Surrogate-model predictions

2H-WSe2 [P63/mmc], Fe_W-N_i complex / surrogate HSE06 / binding energy when E_F lies at mid-gap: 0.83 eV
m-HfO2, Si on Hf's site next to Te on O's site / surrogate HSE06 / neutral complex dissociation energy: 2.26 eV
bixbyite In2O3, interstitial Mn and one Be atom in an interstitial position side by side / ML-HSE06 / binding energy (positive if they attract) (Be_i(+2) + Mn_i(0) + e⁻ → Be_i–Mn_i(+1)): 0.36 eV
α-quartz SiO2, interstitial K next to a Na atom at an interstitial site / ML-estimated HSE06 / pair binding energy for a Fermi level at mid-gap: -0.96 eV
zinc-blende SiGe [F-43m], nearest-neighbor pair of an extra, interstitial Cu atom and As at a Ge site, an ordered alloy / ML-predicted HSE06 / binding energy associated with As_Ge(+1) + Cu_i(+1) → As_Ge–Cu_i(+2): -0.27 eV
diamond (C), substitutional germanium on the carbon sublattice paired with a vacancy on the carbon site / ML-predicted HSE06 / equilibrium binding energy at the conduction band's bottom: 8.46 eV
beta-Ga2O3, nearest-neighbour pair of an interstitial H atom and the Ti_Ga substitutional defect / ML-predicted HSE06 / charge-neutral pair binding energy: 0.02 eV
4H-SiC, antimony substituting for silicon next to interstitial nitrogen / ML-HSE06 / equilibrium binding energy at the conduction band's bottom: 0.49 eV
Hf0.5Zr0.5O2 in hafnia's polar orthorhombic form, with Hf and Zr in alternate (001) planes, Ba on the Zr sublattice with Be at an interstitial site as its nearest neighbour / surrogate HSE06 / binding energy (positive if they attract) (Fermi level at the conduction band's bottom): 0.11 eV
2H-WS2, Ba_W-O_S pair / estimated HSE06 / binding energy in the neutral charge state: 1.33 eV
sphalerite ZnSe, Al_Zn-Sr_Zn complex / ML-HSE06 / binding energy with pair and constituents neutral: 0.1 eV
bulk hexagonal BN, Ge on B's site next to Si on B's site / ML-predicted HSE06 / binding energy (positive if they attract) (Ge_B(0) + Si_B(0) → Ge_B–Si_B(0)): 1.41 eV
C-type Sc2O3, K-on-Sc substitution adjacent to interstitial vanadium / ML-predicted HSE06 / binding energy of the complex for K_Sc (q = -2) + vanadium_i (q = +1) -> (K_Sc-vanadium_i) (q = -1) (energy released on pairing): 0.9 eV
quartz-type GeO2, complex of a silicon atom occupying an oxygen site and titanium substituting for germanium / ML-predicted HSE06 / reaction energy gain for Si_O(+4) + Ti_Ge(0) → Si_O–Ti_Ge(+4): 1.4 eV
wurtzite GaN, interstitial Cu beside Sr replacing a Ga atom / ML-predicted HSE06 / binding energy (positive if they attract) (Sr_Ga(-1) + Cu_i(+1) → Sr_Ga–Cu_i(0)): 0.85 eV
diamond-cubic Ge [Fd-3m], Be_Ge-Zn_Ge complex / ML-HSE06 / binding energy in the neutral charge state: -0.29 eV
wurtzite AlN, I on N's site next to S on N's site / ML-predicted HSE06 / pair binding energy at total charge 0: 0.25 eV
θ-Al2O3, Cu_Al-S_O pair / estimated HSE06 / binding energy (attraction positive) for Cu_Al(+1) + S_O(+2) → Cu_Al–S_O(+3): 3.09 eV
ZB InP, Ga_In-C_i pair / ML-predicted HSE06 / binding energy of the complex formed via Ga_In(0) + C_i(-1) → Ga_In–C_i(-1): 0.32 eV
Cu2O [Pn-3m], C_O-Y_Cu pair / surrogate HSE06 / complex binding energy with E_F at the conduction band's bottom: 1.17 eV
wurtzite ZnO [P63mc], Ga on the Zn site paired with Sn on the Zn site / surrogate HSE06 / fixed-charge binding energy for Ga_Zn(+1) + Sn_Zn(+1) + e⁻ → Ga_Zn–Sn_Zn(+1): -0.05 eV
litharge-type SnO, nearest-neighbor pair of Li in place of one Sn atom and K substituting for Sn / estimated HSE06 / Fermi-level-dependent binding energy at mid-gap: 0.03 eV
zinc-blende GaSb, Ge on the Ga site paired with a Hf_Ga substitution / ML-HSE06 / binding energy (positive if they attract) (Fermi level at the conduction band's bottom): -0.15 eV
bulk 2H-MoS2, Ba_Mo-Cl_i pair / ML-predicted HSE06 / binding energy (positive if they attract) (Ba_Mo(-1) + Cl_i(+1) → Ba_Mo–Cl_i(0)): 1.2 eV